# A fitted model's guesses for possibly hypothetical materials (not simulated directly)

[ML-r2SCAN] MoPt3Ir4 [I4/mmm, no. 139]: bulk modulus = 326 GPa
[ML-r2SCAN+rVV10] C12H12CuZr2O6Cr [C2/c, no. 15]: shear modulus = 9.3 GPa